Estimates, from a fitted model

Columns: ML-estimated volume per atom [Å^3]; ML-estimated bulk modulus K [GPa]; ML-estimated Debye characteristic temperature [kelvin]; ML-estimated thermal conductivity [W m⁻¹ K⁻¹]; ML-estimated shear modulus G [gigapascals]
NaSnSeN, 19.39 56 287 3.83 32.3
H8Au6O9N2F2 (P21/c), 12.27 28 177 0.94 9.5
La4HgSc2Se10, 25.6 64 233 0.73 29.4
Ce3Ge6B4, 16.91 110 340 7.5 61
Ca3Mo2O9 (Pna21), 13.47 72 408 2.51 35.9
Sr2PBrO4, 16.54 66 349 1.68 33.0
SrFeSi, 22.4 46 283 4.67 30.2
La0.6Gd0.4O, 16.22 130 355 16.3 70